Estimates from a network trained on simulations for known or invented materials (not first-principles results).

ML-r²SCAN predicts that FrPaAs2 (R-3m) has a static dielectric constant of 21.9.
ML-r²SCAN and PBEsol+U gives La4MnOSe6 (P63mc) a static dielectric constant of 24.8.
ML-r²SCAN and r²SCAN+rVV10 gives Cu5InSi2Se8 (P1, #1) a static dielectric constant of 11.9.
ML-r²SCAN+U and HSE06 predicts that Nd2Mn2O7 (Fd-3m) has a static dielectric constant of 21.9.